{"compound": "CoPd8Zn2", "space_group": "C2/m", "system": "(10-1) surface", "method": "ML-RPBE", "E_ads(N) from RPBE [eV]": 0.71}
{"compound": "KCoSiO4·H2O", "space_group": "Pc", "method": "ML-r²SCAN+U and HSE06", "total (electronic + ionic) dielectric constant": 6.6}